cesium lanthanum plutonium sulfide Cs₂La₂PuS₆ (space group C2/m) by ML-r2SCAN+rVV10 → energy separation to the next conduction band of the same spin 0.06 eV